Neural-network predictions for materials that may not exist (not first-principles results).

ML-r²SCAN run on (0001) NiTi surface (space group P31m, trigonal) finished: surface energy γ = 1.99 J m⁻²